Estimates, from a fitted model

# ML-estimated enthalpy of formation [eV/atom]; ML-estimated Young's modulus [GPa]; ML-estimated thermal conductivity κ [W/m·K]
Sr$_3$La(PO$_4$)$_3$ -3.32 115 1.97
Y$_2$Mo$_3$Se$_{12}$ -0.81 40.3 1.60
Ag2BeF4 -2.14 28.3 0.95
Mn$_{23}$S$_6$ -0.34 151 4.10
Li$_4$VN$_3$ (Ibca) -0.88 125 6.7
LiIn$_3$ -0.21 31.7 86
cerium monocarbide -0.47 103 10.6
SiGa4 -0.03 86 28.7
erbium trihydride -0.62 135 6.7
NaTmVHO$_5$ -2.63 94 2.04
CsSbI$_6$ -0.61 12.7 0.400
NdIO -2.98 56 2.86
MoPd$_3$ -0.08 242 32.1
ordered K$_{0.5}$Li$_{0.5}$F -3.07 59 4.08
TmCrP3 -0.85 166 5.3
CsAuI$_4$ -0.66 14.5 0.439